crystal & space group & theory & remark & result \\
\hline
Al2Se2Te & Cc & ML-DFT-r2SCAN & - & B_0 31.8 GPa \\
tetragonal HgAgNiTl₂La₂ & P4/nmm & ML-DFT-r2SCAN & - & predicted electronic band gap 0.00 eV \\
cubic PaGaRa₂O₆ & Fm3̄m & ML-DFT-r2SCAN & - & predicted electronic band gap 3.52 eV \\
GaN/a-Ti₀.₈B₀.₂O₁.₆₃N₀.₁₈ interface & - & ML-r2SCAN with hybrid band edges & a learned potential made the glass; this method failed a lab check & electron barrier height 0.66 eV \\
R-3 ScCl3(0001) on R-3m KBiS2(10-14) & - & ML-r2SCAN+rVV10 with HSE06 band edges & - & valence band offset (ScCl₃ relative to KBiS₂) -3.66 eV \\
chalcopyrite AlAgTe₂ & - & ML-DFT-r2SCAN & - & r2SCAN-BTE orientationally averaged lattice thermal conductivity at room temperature in the isotopically pure limit 1.65 W/m-K \\
rhombohedral SnCa₃K₁₂I₂₄ & R3̄ & ML-r2SCAN+rVV10 & - & conduction-band effective mass 3.8 m_0 \\
H29C21N9O10 & P21 & ML-r2SCAN+rVV10 & - & B_0 15.8 GPa \\
monoclinic Be₄Mg₃B₂P₂N₁₀ & C2 & ML-HSE06 with spin-orbit coupling where it matters, over all directions & - & conduction-band effective mass 0.58 m_0 \\
CdCN₂(011̄2) (R3̄m) on a Sr₂B₂O₅(101) (P2₁/c) substrate, lattice match 3 & - & ML-r2SCAN+rVV10 with HSE06 band edges & - & valence band offset (CdCN₂ relative to Sr₂B₂O₅) 1.61 eV \\
tetragonal Ga₂TiHo (111) & P4/mmm & ML-DFT-r2SCAN & - & surface energy σ 1.30 J/m^2 \\
β-Al0.75Ga1.25O3/β-Al0.75In0.25GaO3 on β-Al1.25In0.5Ga0.25O3(−201) & - & an ML model of a dielectric-dependent hybrid + SOC & this method failed a lab check & conduction band offset (β-Al₀.₇₅In₀.₂₅GaO₃ relative to β-Al₀.₇₅Ga₁.₂₅O₃) -0.02 eV \\